* tetragonal PdPtGa₄ intermetallic (P4/mmm): ML-DFT (r2SCAN) density 9.2 g/cm³